Surrogate-model predictions

aluminium nitride (AlN), Lu–N defect pair (Lu(Al)–N(i)); estimated HSE06 hybrid DFT; pairing energy for (Lu(Al)-N(i))^3+ formed from Lu(Al)^0 + N(i)^3+ (energy cost of separating the pair) 0.17 eV